Estimated by a model fitted to DFT

monoclinic ZrO2, nearest-neighbour pair of S substituting for O and a single Zr vacancy by surrogate HSE06 => pair binding energy for a Fermi level at the host's own trapped hole's level 5.56 eV
monoclinic HfO2 (space group P21/c), Co interstitial paired with interstitial H by ML-predicted HSE06 (remark: shallow levels aren't counted) => transition level above valence band (-1/-2) 5.31 eV
monoclinic Ga2O3, O at an interstitial site with an interstitial F atom as its nearest neighbour by ML-predicted HSE06 (remark: shallow levels aren't counted) => position of the 0/-1 level above the VBM 1.96 eV
wurtzite GaN, I replacing a N atom next to substitutional In on the Ga sublattice by surrogate HSE06 (remark: shallow levels aren't counted) => transition level below conduction band (+2/0) 0.37 eV